| formula | symmetry | system | functional | remark | result |
|---|---|---|---|---|---|
| Ia-3 Lu2O3(110) on Fd-3m La2Zr2O7(110) | - | - | ML-r²SCAN+rVV10 with HSE06 band edges | - | VBO (Lu<sub>2</sub>O<sub>3</sub> relative to La<sub>2</sub>Zr<sub>2</sub>O<sub>7</sub>) 0.36 eV |
| KGeTaO5 | I213 | - | ML-r²SCAN | - | predicted electronic band gap 4.21 eV |
| amorphous Si82Co18 oxynitride with 25% N | - | - | ML-r²SCAN+rVV10 | a learned potential made the glass | energy of formation from the elements -2.28 eV atom⁻¹ |
| a-S<sub>23</sub>Sb<sub>13</sub>Te<sub>64</sub> | - | - | ML-r²SCAN with HSE06's shift | a learned potential made the glass; this method failed a lab check | predicted E<sub>Tauc</sub> 0.60 eV |
| a-Ga<sub>0.81</sub>Zr<sub>0.19</sub>O<sub>1.595</sub> | - | - | ML-r²SCAN | a learned potential made the glass | DC dielectric constant 13.3 |
| AgBTe<sub>2</sub> | C2/c | - | ML-r²SCAN+rVV10 | - | predicted electronic band gap 0.52 eV |
| Ni<sub>2</sub>Ge | P-62m | V<sub>Ni</sub><sup>0</sup> center, Ni-rich | ML-r²SCAN | - | formation energy E<sub>f</sub> 0.49 eV |
| KTl<sub>2</sub>YCl<sub>6</sub> | P6<sub>3</sub>/mmc | (11-20) facet | ML-r²SCAN+rVV10 | - | ionization potential (IP) 6.96 eV |